orthorhombic GaV2Sc (space group Immm, #71) was studied in ML-DFT (r2SCAN), where its N(EF) including spin-orbit coupling equals 0.643 per eV per atom.